Surrogate-model predictions

baddeleyite-type HfO2, Ba–Na defect pair (Ba_Hf–Na_Hf) / ML-estimated HSE06 (remark: shallow levels aren't counted) / transition level above valence band (0/-1): 0.9 eV
4H-SiC (P63mc), Cu on Si's site next to interstitial F / ML-predicted HSE06 (remark: shallow levels aren't counted) / transition level above valence band (-1/-2): 1.49 eV